Machine-learning estimates, not calculations

Crystal	Theory	Remark	Ideal work of separation [J/m²]
cubic PbTe (110) covered by tetragonal CdZnTe$_{2}$ (112) [zincblende (110)]	ML-predicted r2SCAN+rVV10	-	0.7
monoclinic SrNb$_{2}$O$_{6}$ (010) covered by monoclinic HfSe$_{3}$ (101)	ML-predicted r2SCAN+rVV10	-	0.6
CoAl(110) on BaO-ended BaTiO3(001) (cubic perovskite structure)	ML-predicted r2SCAN+rVV10	this method failed a lab check: a work of adhesion's change between two substrates	0.8
orthorhombic Ge$_{2}$ON$_{2}$ (110) covered by WC-type ZrTe (10$\bar{1}$1)	ML-predicted r2SCAN+rVV10	this method failed a lab check: work of separation	2.7
rhombohedral CaCO$_{3}$ (21$\bar{3}$4) covered by cubic HfN (100)	ML-predicted r2SCAN+rVV10	this method failed a lab check: work of separation	1.3
rhombohedral NaRhO$_{2}$ (0001) covered by hexagonal Hf$_{5}$Si$_{3}$ (10$\bar{1}$0)	ML-predicted r2SCAN+rVV10	this method failed a lab check: work of separation	0.9
zinc-blende ZnTe (100) covered by rock-salt ThSe (100)	ML-predicted r2SCAN+rVV10	this method failed a lab check: work of separation	1.1
Pm-3m PdCu3(110) on Im-3m Ta(110)	ML-predicted r2SCAN+rVV10	-	4.5
Fd-3m LaRh2(111) on P63/mmc Co(0001)	ML-predicted r2SCAN+rVV10	-	2.8
fcc Al (111) covered by cubic SrTl (111)	ML-predicted r2SCAN+rVV10	-	1.4
tetragonal Rb$_{2}$CaH$_{4}$ (001) covered by cubic Fe (100)	ML-predicted r2SCAN+rVV10	this method failed a lab check: work of separation	0.3
I4/mcm W5Si3(110) on P-3m1 ZrSe2(0001)	ML-predicted r2SCAN+rVV10	this method failed a lab check: work of separation	1.1
trigonal Er$_{2}$O$_{2}$Se (01$\bar{1}$1) covered by cubic HoTl (100)	ML-predicted r2SCAN+rVV10	this method failed a lab check: work of separation	2
RuB$_{2}$ (210) (ruthenium diboride structure)–Ni (001) interface	ML-predicted r2SCAN+rVV10	this method has passed no lab check, and failed one on pairs that react	4.1
hexagonal Sc$_{5}$Si$_{3}$ (0001) covered by NiAs-type RhTe (10$\bar{1}$1)	ML-predicted r2SCAN+rVV10	-	3.2
tetragonal TiSb$_{2}$ (110) covered by tetragonal TiAl (101)	ML-predicted r2SCAN+rVV10	-	2.7
hexagonal Ti$_{2}$GaC (0001) covered by hexagonal Pd$_{2}$Si (0001)	ML-predicted r2SCAN+rVV10	-	4.3
ScPO$_{4}$ (100) (zircon structure)–AgMg (110) interface	ML-predicted r2SCAN+rVV10	this method failed a lab check: a work of adhesion's change between two substrates	0.8
Fd-3m TiW(100) [bcc (100)] on Fm-3m ZrC(100)	ML-predicted r2SCAN+rVV10	-	3.2
tetragonal Bi$_{2}$OS$_{2}$ (001) covered by A15 Nb$_{3}$Au (100)	ML-predicted r2SCAN+rVV10	this method failed a lab check: work of separation	2.7
tetragonal ZnF$_{2}$ (100) covered by hexagonal WN (0001)	ML-predicted r2SCAN+rVV10	this method failed a lab check: work of separation	1.8
tetragonal Cu$_{2}$CdSnS$_{4}$ (001) covered by hexagonal LiPd (10$\bar{1}$0)	ML-predicted r2SCAN+rVV10	this method failed a lab check: work of separation	1.5
cubic CsAu (100) covered by β-Mo$_{2}$N (001)	ML-predicted r2SCAN+rVV10	this method failed a lab check: work of separation	1.5
α2-Ti$_{3}$Al (0001) covered by hexagonal WB$_{2}$ (10$\bar{1}$2)	ML-predicted r2SCAN+rVV10	-	5.1
monoclinic As$_{2}$Te$_{3}$ (001) covered by tetragonal Hf$_{3}$Te$_{2}$ (001)	ML-predicted r2SCAN+rVV10	this method failed a lab check: work of separation	0.3
zinc-blende ZnTe (110) covered by tetragonal TaO$_{2}$ (110)	ML-predicted r2SCAN+rVV10	this method failed a lab check: work of separation	0.6
Pnma TiB(210) on Fm-3m Au(110)	ML-predicted r2SCAN+rVV10	-	3.2
tetragonal ScPO$_{4}$ (110) covered by rhombohedral ZnSnF$_{6}$ (11$\bar{2}$0)	ML-predicted r2SCAN+rVV10	-	1
I4/m Nb5Te4(100) on Ama2 Sr2GeSe4(100)	ML-predicted r2SCAN+rVV10	this method failed a lab check: work of separation	0.6
Pm-3n V3Ge(111) on P-3m1 PtTe2(0001)	ML-predicted r2SCAN+rVV10	-	2.6
rhombohedral PrAlO$_{3}$ (01$\bar{1}$2) covered by cubic Ca (100)	ML-predicted r2SCAN+rVV10	this method failed a lab check: work of separation	1.4
P4/mmm FePt(101) on Pm-3m ScPt(111)	ML-predicted r2SCAN+rVV10	-	3.2